Machine-learning estimates, not calculations

Pd3Te2(010) (Cmcm) on BaSiN2(010) (Cmce) was studied in estimated r2SCAN+rVV10 (remark: this method failed a lab check: work of separation), where its interfacial work of separation equals 1.02 J/m^2.